Estimates from a network trained on simulations for possibly hypothetical materials.

Formula; Space group; Theory; Remark; Result
HfO2 with a crystalline Hf3TaN4 overlayer; -; ML-r²SCAN; "a learned potential made the glass; this method failed a lab check"; effective work function of the metal on the dielectric 4.4 eV
tetragonal MgMnRh2C; P4/mmm; ML-r²SCAN; -; electron-phonon resistivity at 300 K 26 uOhm cm
monoclinic Ba15GeO4F24 (201) surface; Cm; ML-r²SCAN; -; surface energy γ 0.4 J/m2
rhombohedral AlF3·6H2O; R-3c; ML-r2SCAN+rVV10; -; mh 10 m_0